Q: What does ML-HSE give for Sn vacancy in Sn2TeS in R3m (remark: further charges may be stable)?
A: The acceptor level (0/-) above Ev is 0.02 eV.

Task: estimate the ML-r2SCAN+rVV10 with HSE06 band edges result for monolayer ZrNCl contacted by AuIn₂ (111) (remark: this method failed a lab check).
Answer: electron barrier height 0.16 eV

Task: estimate the ML model of a learned potential result for amorphous Si62Sc28La10 oxynitride with 27% N.
Answer: mass density ρm 3.38 g/cm³

Q: What does ML-r²SCAN give for Cs₅Ca₄Y₆ in Pm3̄n?
A: The E_form is 0.16 eV atom⁻¹.

Task: estimate the ML-r²SCAN result for YbIrH3 in Pm-3m.
Answer: bare plasma frequency ωpl 2.88 eV

Q: What does ML-r2SCAN+U, with HSE06's ε∞ give for SrScGd₂Cu₂NbO₁₀ in P1̄?
A: The low-frequency dielectric constant is 32.0.

Q: What does ML-r2SCAN+rVV10 give for monolayer MoSe2 on Rh(110)?
A: The unrelaxed work of adhesion is 1.57 J m-2.

Task: estimate the ML model of a learned potential result for amorphous Ge24Si6Sb6Se58Te6.
Answer: mass density ρm 4.20 g/cm³